| Crystal | Functional | Remark | Valence band offset E$_v$(film) − E$_v$(substrate) [eV] |
|---|---|---|---|
| R$\bar{3}$m LaCuO$_2$(11$\bar{2}$0)/P2$_1$/m Zn$_3$Mo$_2$O$_9$(10$\bar{2}$) heterojunction, coincidence cell 2 | ML-r²SCAN+rVV10 with HSE06 band edges | - | 1.63 |
| P$\bar{3}$m1 HfS$_2$(0001)/F$\bar{4}$3m ZnTe(110) heterojunction | ML-r²SCAN+rVV10 with HSE06 band edges | - | -1.34 |
| C2/m Ga$_4$GeO$_8$(20$\bar{1}$)/I$\bar{4}$2d CuInSe$_2$(101) heterojunction | ML-r²SCAN+rVV10 with HSE06 band edges | - | -3.62 |
| I23 Bi$_{12}$GeO$_{20}$(100)/P4$_2$/mnm Bi$_2$MgO$_6$(110) heterojunction | ML-r²SCAN+rVV10 with HSE06 band edges | - | 0.88 |
| Fm$\bar{3}$m CaO(100)/P$\bar{3}$m1 CaI$_2$(0001) heterojunction | ML-r²SCAN+rVV10 with HSE06 band edges | - | 1.80 |
| P63mc CdS(10-10) on Pnna GeAsSe(001) | ML-r²SCAN+rVV10 with HSE06 band edges | - | -0.12 |
| R$\bar{3}$c Al$_2$O$_3$(0001)/I$\bar{4}$2d CuInSe$_2$(110) heterojunction | ML-r²SCAN+rVV10 with HSE06 band edges | - | -2.86 |
| P42/mbc SeO2(100) on I-42d CuBSe2(110) | ML-r²SCAN+rVV10 with HSE06 band edges | - | -3.51 |
| Fm-3m Cs2PbCl6(111) on P63/mmc YCuO2(11-20) | ML-r²SCAN+rVV10 with HSE06 band edges | - | -1.55 |
| R$\bar{3}$m Ge$_4$As$_2$Te$_7$(0001)/Fm$\bar{3}$m BaF$_2$(111) heterojunction | ML-r²SCAN+rVV10 with HSE06 band edges | - | 4.54 |
| Pbam Bi$_2$Al$_4$O$_9$(010)/I$\bar{4}$ InPS$_4$(100) heterojunction | ML-r²SCAN+rVV10 with HSE06 band edges | - | 0.30 |
| P2$_1$2$_1$2$_1$ ZnO$_2$H$_2$(001)/R$\bar{3}$m KErTe$_2$(10$\bar{1}$4) heterojunction | ML-r²SCAN+rVV10 with HSE06 band edges | 4f levels left out | -3.27 |
| P6$_3$mc CdSe(0001)B/P$\bar{3}$m1 Hf$_2$N$_2$S(0001) heterojunction | ML-r²SCAN+rVV10 with HSE06 band edges | - | -0.08 |
| P6$_3$/mmc WS$_2$(0001)/C2/c Nb$_2$O$_5$(111) heterojunction | ML-r²SCAN+rVV10 with HSE06 band edges | - | 2.64 |
| I$\bar{4}$ Cu$_2$ZnSnSe$_4$(100)/Pm$\bar{3}$m LaAlO$_3$(110) heterojunction | ML-r²SCAN+rVV10 with HSE06 band edges | - | 2.60 |
| P3$_1$21 BeF$_2$(10$\bar{1}$0)/F$\bar{4}$3m AlAs(110) heterojunction | ML-r²SCAN+rVV10 with HSE06 band edges | - | -6.46 |
| P$\bar{3}$m1 MgI$_2$(0001)/R$\bar{3}$m Sb$_2$Te$_3$(0001) heterojunction | ML-r²SCAN+rVV10 with HSE06 band edges | - | -2.05 |
| F$\bar{4}$3m ZnS(110)/I$\bar{4}$2d CuGaS$_2$(101) heterojunction | ML-r²SCAN+rVV10 with HSE06 band edges | - | -0.96 |
| Pca21 CoAsS(010) on R-3c RhF3(11-20) | ML-r²SCAN+rVV10 with HSE06 band edges | - | 0.76 |
| R-3m Bi2Te3(0001) on I41/a NbO2(100) | ML-r²SCAN+rVV10 with HSE06 band edges | - | -0.03 |
| Fm$\bar{3}$m SrCl$_2$(111)/Fm$\bar{3}$m GeTe(110) heterojunction, coincidence cell 2 | ML-r²SCAN+rVV10 with HSE06 band edges | - | -3.58 |
| trigonal MgCl₂(0001) deposited on rhombohedral LiCoO₂(0001) | ML-r²SCAN+rVV10 with HSE06 band edges | - | -4.74 |
| I4/mcm BaTe$_2$(112)/Pm$\bar{3}$m CaHfO$_3$(110) heterojunction | ML-r²SCAN+rVV10 with HSE06 band edges | - | 2.95 |
| I$\bar{4}$2d CuInSe$_2$(110)/Pm$\bar{3}$m BaSnO$_3$(110) heterojunction, coincidence cell 2 | ML-r²SCAN+rVV10 with HSE06 band edges | - | 2.52 |